Machine-learning estimates, not calculations

We ran ML-estimated DFT-r2SCAN on phosphorus diffusing interstitially in 4H-SiC (net charge 0) and found that its migration barrier is 1.51 eV.